ML estimates for known or invented materials (not calculations):

We ran ML-HSE06 with spin–orbit coupling on the interface of InGaP (31.25% In) with In₀.₃₇₅Al₀.₃₇₅Ga₀.₂₅P, coherently strained to (110)-oriented In₀.₃₁₂₅Al₀.₆₈₇₅As (remark: this method failed a lab check) and found that its valence band offset (In₀.₃₁₂₅Ga₀.₆₈₇₅P relative to In₀.₃₇₅Al₀.₃₇₅Ga₀.₂₅P) is 0.22 eV.
We ran ML-r²SCAN+D3 on a-Ga₅₆Ge₄₄ (remark: a learned potential made the glass) and found that its energy of formation is -0.35 eV per atom.
We ran ML-r²SCAN+rVV10 with HSE06 band edges on Sc₂O₂S(0001) with a PdCoO₂(0001) overlayer (remark: this method failed a lab check) and found that its n-type Schottky barrier is 1.39 eV.
When monoclinic RbNaTeC (P2₁/c) is calculated with ML-DFT (r2SCAN), the effective hole mass is 1.69 m₀.
We ran ML-r²SCAN+U on hexagonal copper iridium oxide (CuIrO₂) (P6₃/mmc) and found that its bulk modulus is 197 GPa.
We ran ML-DFT (r2SCAN) on triclinic barium lanthanum niobium oxide (BaLaNbO₅) (P1) and found that its predicted energy band gap is 3.51 eV.
When LaGa2 on Ga2AsSb(001) is calculated with ML-DFT (r2SCAN), the interfacial energy per unit area (γ_int) is 0.14 J/m2.
We ran ML-DFT (r2SCAN) on paired P-on-Cu and Cu-on-P antisites in monoclinic CuP₂O₆ (C2/c) (charge: 0) and found that its ΔE for site exchange of a nearby atom pair is 4.80 eV.